However they are worded, all statements below give machine-learned estimates of the named method's results, not calculations or measurements. Some random noise has been added.

With ML-HSE06, the binding energy (drop in energy from two distant neutral defects to one neutral pair) for the Na interstitial directly beside an interstitial Mn atom in germanium is 1.04 eV.
If ML-HSE06 is used for a complex of Cr substituting for Te and one C atom in place of a host Mo atom at nearest-neighbour separation in monolayer MoTe2, the resulting pair binding strength (energy by which the neutral pair lies below its separate neutral constituents) is 2.4 eV.
At the ML-r2SCAN level, the work of separation for Pt3Sn(111) in contact with O-ended delafossite-type PdCoO2(0001) across an interface containing 1/4 ML of C (remark: not checked against measurements) is 1.59 J/m2.
For an extra Cr atom between lattice sites where Pd meets SiGe(110) (remark: an idealized interface), the segregation energy per atom (most stable interface position minus a position inside the semiconductor) expected from ML-r2SCAN is -2.5 eV.
The table lists the ML-HSE06 binding energy for Se on the C sublattice as a nearest neighbour of an extra Cl atom between lattice sites in SiC (F-43m) (remark: all defects neutral) as 1.7 eV.
As for Ag(111) on ζ-Fe2N-type W2C(101) with C at 9.4 atoms per nm² between them (remark: not checked against measurements), the film-substrate work of separation (including relaxation, with the impurity remaining on the surface where it is more stable) with ML-r2SCAN comes out at 1.06 J/m2.
Next is one Ru atom in an interstitial position directly beside Sr on a host lattice site in germanium, where ML-HSE06 puts the association energy (energy released on pairing, with all species neutral) at 2.4 eV.
Method: ML-HSE06; property: neutral-pair binding energy; structure: one P atom in place of a host In atom and Re occupying one In site in adjacent positions in the In2O3 lattice; value: about -0.9 eV.
In the case of a dopant-vacancy complex of composition Sn2MgV in Ge (Fd-3m) (remark: all defects neutral), the total vacancy-dopant binding energy from ML-HSE06 is about 2.9 eV.
The value we adopt for the ML-HSE06 binding energy of SiGe, ordered as zinc blende (the real alloy is random) containing the Ni-on-Ge substitution and the Nb_i defect as nearest neighbours (remark: all defects neutral) is 1.8 eV.
Note that the ML-r2SCAN bulk-to-interface segregation energy for an extra Pt atom between lattice sites at the interface of Si(111) with an overlayer of Ti2In5 (remark: an idealized interface) is -2.1 eV.
The pair binding energy for a pair of adjacent defects in zircon, ZrSiO4 comprising W occupying one Zr site and the W-on-Zr substitution (remark: all defects neutral), according to ML-HSE06, is -0.18 eV.
Next is As on the Si sublattice at the Si(001) face beneath a layer of amorphous Nb2O5 (remark: an idealized interface; a learned potential made the glass), where ML-r2SCAN puts the segregation energy per dopant atom at -0.4 eV.
[ML-HSE06] The pairing energy (isolated neutral defects minus neutral pair, positive if bound) for a single Cu atom replacing Si paired with S substituting for Ge at nearest-neighbour distance in SiGe (F-43m) is about 2.18 eV.
Applied to a defect pair in ZnS with one Sb atom in place of a host S atom next to substitutional Mg on the Zn site, ML-HSE06 gives the neutral-pair binding energy (positive when the pair is more stable than its separate neutral parts) as 0.42 eV.
